Surrogate-model predictions

According to ML-predicted HSE06, B on C's site next to interstitial Li in 4H-SiC (space group P63mc) has a binding energy of the complex for B_C⁻ + Liᵢ⁺ ⇌ (B_C–Liᵢ)⁰ (energy released on pairing) of 1.03 eV.
According to surrogate HSE06, a Lu–In defect pair (Lu_Si–In_Si) in β-Si₃N₄ has a binding energy of the complex for neutral defects (energy released on pairing) of 0.42 eV.
According to surrogate HSE06, a Ni–Be defect pair (Ni_Zn–Be_Zn) in ZnO has a binding energy of the complex for Be_Zn⁰ + Ni_Zn⁰ ⇌ (Be_Zn–Ni_Zn)⁰ (energy released on pairing) of 0.03 eV.
According to ML-HSE06, a Ni–Ca defect pair (Niᵢ–Ca_Ga) in GaN has a binding energy of the complex for Ca_Ga⁻ + Niᵢ⁺ ⇌ (Ca_Ga–Niᵢ)⁰ (energy released on pairing) of 0.9 eV.
At the ML-HSE06 level, a Mo–C defect pair (Mo_Hf–C_O) in monoclinic HfO₂ (space group P2₁/c, monoclinic) shows a binding energy of the complex for C_O²⁻ + Mo_Hf⁺ ⇌ (C_O–Mo_Hf)⁻ (energy released on pairing) of 2 eV.
At the ML-predicted HSE06 level, Lu on B's site next to interstitial B in cubic BAs (space group F-43m) shows a binding energy of the complex for Lu_B⁰ + Bᵢ⁻ ⇌ (Lu_B–Bᵢ)⁻ (energy released on pairing) of 0.51 eV.
According to ML-predicted HSE06, Al on Si's site next to a vacancy of Si in diamond cubic Si (space group Fd-3m) has a binding energy of the complex for Al_Si⁻ + V_Si⁻ ⇌ (Al_Si–V_Si)²⁻ (energy released on pairing) of 0.83 eV.
At the estimated HSE06 level, a Be–As defect pair (Be_La–As_O) in hexagonal La₂O₃ (space group P3̄m1, trigonal) shows a binding energy of the complex for As_O⁵⁺ + Be_La⁻ ⇌ (As_O–Be_La)⁴⁺ (energy released on pairing) of 3.49 eV.
According to ML-HSE06, a Na–F defect pair (Naᵢ–Fᵢ) in α-quartz SiO₂ (space group P3₂21, trigonal) has a binding energy of the complex for Fᵢ⁰ + Naᵢ⁺ ⇌ (Fᵢ–Naᵢ)⁺ (energy released on pairing) of 0.25 eV.
At the ML-predicted HSE06 level, a Fe–C defect pair (Feᵢ–C_Y) in cubic Y₂O₃ (space group Ia3̄, cubic) shows a binding energy of the complex for C_Y³⁻ + Feᵢ⁰ ⇌ (C_Y–Feᵢ)³⁻ (energy released on pairing) of 2.51 eV.
According to surrogate HSE06, an O–Hf defect pair (O_F–Hf_Ca) in cubic CaF₂ (space group Fm3̄m, cubic) has a binding energy of the complex for Hf_Ca²⁺ + O_F⁺ ⇌ (Hf_Ca–O_F)³⁺ (energy released on pairing) of -0.76 eV.
At the ML-estimated HSE06 level, Sc on Zr's site next to interstitial O in monoclinic ZrO2 (space group P21/c) shows a binding energy of the complex for Sc_Zr⁻ + Oᵢ⁺ ⇌ (Sc_Zr–Oᵢ)⁰ (energy released on pairing) of 0.54 eV.
At the estimated HSE06 level, a P–Ga defect pair (P_O–Ga_Hf) in monoclinic ordered Hf₀.₅Zr₀.₅O₂ (space group Pc, monoclinic) (alloy in an ordered configuration) shows a binding energy of the complex for Fermi level at the host's own trapped hole's level (energy released on pairing) of 2.24 eV.
According to ML-predicted HSE06, a Si–Al defect pair (Si_Mo–Al_Mo) in 2H-MoS₂ (space group P6₃/mmc, hexagonal) has a binding energy of the complex for neutral defects (energy released on pairing) of 0.39 eV.
At the surrogate HSE06 level, As on O's site next to Cd on Al's site in alpha-Al2O3 (space group R-3c) shows a binding energy of the complex for As_O⁵⁺ + Cd_Al⁰ ⇌ (As_O–Cd_Al)⁵⁺ (energy released on pairing) of 2.64 eV.
At the ML-estimated HSE06 level, an Y–Se defect pair (Y_Ti–Se_O) in anatase TiO₂ shows a binding energy of the complex for Se_O⁴⁺ + Y_Ti⁻ ⇌ (Se_O–Y_Ti)³⁺ (energy released on pairing) of 0.51 eV.
At the surrogate HSE06 level, Fe on Al's site next to Hf on Al's site in wurtzite AlN (space group P63mc) shows a binding energy of the complex for Fe_Al⁻ + Hf_Al⁰ ⇌ (Fe_Al–Hf_Al)⁻ (energy released on pairing) of 0.7 eV.
According to surrogate HSE06, a C–Y defect pair (Cᵢ–Y_B) in cubic BN (space group F4̄3m, cubic) has a binding energy of the complex for Y_B⁰ + Cᵢ²⁻ ⇌ (Y_B–Cᵢ)²⁻ (energy released on pairing) of 1.56 eV.
According to estimated HSE06, a Ta–Nb defect pair (Ta_Ga–Nb_Ga) in GaP has a binding energy of the complex for Nb_Ga⁰ + Ta_Ga⁰ ⇌ (Nb_Ga–Ta_Ga)⁰ (energy released on pairing) of 0.34 eV.
At the ML-predicted HSE06 level, a Sc–Ag defect pair (Sc_Mg–Ag_Mg) in MgO shows a binding energy of the complex for Fermi level at the conduction band minimum (energy released on pairing) of 0.25 eV.
According to ML-HSE06, a H–Re defect pair (Hᵢ–Re_Ga) in β-Ga₂O₃ has a binding energy of the complex for Fermi level at the conduction band minimum (energy released on pairing) of 0.19 eV.
According to ML-estimated HSE06, a Nb–N defect pair (Nb_Ge–N_Ge) in Ge has a binding energy of the complex for neutral defects (energy released on pairing) of 1.93 eV.
According to ML-predicted HSE06, an O–Ta defect pair (Oᵢ–Ta_Ge) in α-quartz GeO₂ (space group P3₁21, trigonal) has a binding energy of the complex for Ta_Ge⁺ + Oᵢ⁻ ⇌ (Ta_Ge–Oᵢ)⁰ (energy released on pairing) of 1.74 eV.
At the ML-predicted HSE06 level, Hf on Zn's site next to a vacancy of In in InGaZnO4 (space group P2/m) (an ordered alloy) shows a binding energy of the complex for Fermi level in the middle of the gap (energy released on pairing) of 2.07 eV.
According to ML-predicted HSE06, a Sc–Ge defect pair (Sc_In–Ge_In) in InP has a binding energy of the complex for Ge_In⁺ + Sc_In⁰ ⇌ (Ge_In–Sc_In)⁺ (energy released on pairing) of 0 eV.
According to surrogate HSE06, a vacancy–Ba defect pair (V_O–Ba_Si) in sinoite (Si₂N₂O) has a binding energy of the complex for Fermi level at the valence band maximum (energy released on pairing) of 3.05 eV.
At the surrogate HSE06 level, C on O's site next to Ta on La's site in rhombohedral LaAlO3 (space group R-3c) shows a binding energy of the complex for C_O²⁻ + Ta_La⁰ ⇌ (C_O–Ta_La)²⁻ (energy released on pairing) of 0.88 eV.